Surrogate-model predictions

formula  symmetry  case  theory  result
4H-SiC  P63mc  Ge on Si's site next to Ni on Si's site  estimated HSE  binding energy (positive if they attract) (Ge_Si(0) + Ni_Si(-1) → Ge_Si–Ni_Si(-1)) -0.07 eV
β-Ga2O3  C2/m  Ag on Ga's site next to interstitial F  surrogate HSE  binding energy (positive if they attract) (between neutral defects) 0.88 eV
HZO  Pc  V_Zr–W_Hf pair, alloy in an ordered configuration  ML-predicted HSE  binding energy (positive if they attract) (W_Hf(+1) + v_Zr(-4) → W_Hf–v_Zr(-3)) 1.11 eV
monoclinic hafnia  -  Zr_Hf–Si_O pair  ML-predicted HSE  binding energy (positive if they attract) (between neutral defects) 0.16 eV
wurtzite gallium nitride  -  Hf_Ga–C_Ga pair  ML-predicted HSE  binding energy (positive if they attract) (between neutral defects) 0.73 eV
diamond cubic silicon  Fd-3m  Ni_i–Be_Si pair  surrogate HSE  binding energy (positive if they attract) (Be_Si(-2) + Ni_i(0) + h⁺ → Be_Si–Ni_i(-1)) 1.08 eV
zircon-type hafnium silicate  -  Cl_O–Be_Si pair  ML-HSE  binding energy (positive if they attract) (Be_Si(-1) + Cl_O(+1) → Be_Si–Cl_O(0)) 2.17 eV
rutile titanium dioxide  -  Si_Ti–Se_O pair  surrogate HSE  binding energy (positive if they attract) (Se_O(+4) + Si_Ti(0) → Se_O–Si_Ti(+4)) 0.71 eV